Estimates for ideal, clean interfaces

Formula & Method & Remark & Work of separation [J/m²] \\
\hline
Fm-3m Na2S(111) on Fm-3m Be2C(111) & estimated r²SCAN+rVV10 & - & 0.28 \\
NbAs$_2$(20$\bar{1}$) grown on TiH$_2$(101) & estimated r²SCAN+rVV10 & - & 2.06 \\
CuGaSe$_2$(110) grown on CaZrO$_3$(001) & estimated r²SCAN+rVV10 & - & 1.01 \\
film of Cu(111) on Sn-terminated CaSnO$_3$(010) & estimated r²SCAN+rVV10 & this method failed a lab check: a work of adhesion's change between two substrates & 1.6 \\